# A fitted model's guesses

[ML-r2SCAN] Ca1 O11 Sb4 in P6₃22, no. 182, temperature: 300: average LTC at 300 K excluding isotope scattering, from r2SCAN Boltzmann transport calculations = 9 W/m·K
[ML-r2SCAN] F2 Mg2 S3 Sn1 in Pnma, no. 62, T = 300 K: monoisotopic lattice thermal conductivity = 4 W/m·K